- a-AsSbTeS (atomic ratio As:Sb:Te:S = 5:27:53:15): ML-r2SCAN+rVV10 (remark: a learned potential made the glass) Young's modulus 20 GPa
- amorphous Sb50B8Se42: ML-r2SCAN+rVV10 (remark: a learned potential made the glass) Young's modulus 23 GPa